Crystal; Space group; Theory; D(EF) [per eV per atom]
Sr2Hf5Ge; I4mm; ML-DFT (r2SCAN); 0.73
Zr2Mo2CN; Pmmn; ML-DFT (r2SCAN); 0.336
Sc4MnPSe2; P2/m; ML-r2SCAN+rVV10; 0.441
Y10Lu5Zn3Sb12; Pca2_1; ML-DFT (r2SCAN); 0.404
ScPd2Ge3; I4/mmm; ML-DFT (r2SCAN); 0.444
TiPd3; I4/mmm; ML-DFT (r2SCAN); 0.463
Zn2CuGa8; C2/m; ML-DFT (r2SCAN); 0.292
La6Cu5Au; Immm; ML-DFT (r2SCAN); 0.75
NbCuGa; I4/mmm; ML-DFT (r2SCAN); 0.369
Tb4EuFe2SiP4; I4mm; ML-DFT (r2SCAN); 0.379
CuMoN2; P6mm; ML-DFT (r2SCAN); 0.267
NbNi6Ga; Imma; ML-DFT (r2SCAN); 0.228